Machine-learning estimates, not calculations

formula  functional  remark  work of separation [J/m²]
R-3c GaBO3(10-11) on Fm-3m Li2Te(110)  surrogate r²SCAN+rVV10  -  0.88
Ta3B2(100) (P4/mbm) on an YSi2(101) (I41/amd) substrate  surrogate r²SCAN+rVV10  -  4.01
Pmn21 Cu2CdGeS4(010) on R-3m YOF(0001)  surrogate r²SCAN+rVV10  -  0.45
Fe(100) (Im-3m) on a RbCaF3(100) (Pm-3m) substrate  surrogate r²SCAN+rVV10  this method failed a lab check: work of separation  0.4
MgB2(10-11) (P6/mmm) on a Re(10-11) (P63/mmc) substrate  surrogate r²SCAN+rVV10  -  4.45
Sb(0001) (R-3m) on a WSi2(001) (I4/mmm) substrate  surrogate r²SCAN+rVV10  -  0.99
Ni(111)–VB(111) (CrB type) interface  surrogate r²SCAN+rVV10  this method has passed no lab check, and failed one on pairs that react  5
Pb(001)–GaPO4(01−12) (berlinite type) interface  surrogate r²SCAN+rVV10  this method failed a lab check: a work of adhesion's change between two substrates  0.33
NdGa2(10-12) (P6/mmm) on a Ti2C(110) (Fd-3m) substrate  surrogate r²SCAN+rVV10  -  3.55
Pm-3m CoAl(110) on Fm-3m NaCl(100)  surrogate r²SCAN+rVV10  this method failed a lab check: work of separation  0.25
ZrSi(001) (Cmcm) on a Ru(10-10) (P63/mmc) substrate  surrogate r²SCAN+rVV10  -  4.4
TaN(10-10) (P-6m2) on a NbIr3(110) (Pm-3m) substrate  surrogate r²SCAN+rVV10  -  3.28
Zr(10-11) (P63/mmc) on a Sb2Te3(0001) (R-3m) substrate  surrogate r²SCAN+rVV10  this method failed a lab check: work of separation  2.56
Ta3B2(111) (P4/mbm) on a NbAs2(001) (C2/m) substrate  surrogate r²SCAN+rVV10  -  3.77
RuAl(110) (Pm-3m) on a MoSe2(0001) (P63/mmc) substrate  surrogate r²SCAN+rVV10  this method failed a lab check: work of separation  1.2
CuZn(110)–Ti-terminated Ti3SiC2(0001) (312 MAX type) interface  surrogate r²SCAN+rVV10  this method has passed no lab check, and failed one on pairs that react  3.87